Estimates, from a fitted model

compound | ML-estimated volume per atom [Å³]
Nd2Sb2P2Au3 is 22
MnBPH₅C₅O₆ is 10.9
Dy₉H₈ClN₃O is 14.3
La₂MnTe₅O₁₃F₂ is 15.4
In₂GePt is 20
Cs₂NiSe₂ is 35
Zn₃Cr₂Ge₃O₁₂ is 10.6
Sr9Li6V8O32 is 13.7